* RbKCoBr4 [P21/m], (001) surface, from the bulk band edges: ML-HSE ionization energy 6.3 eV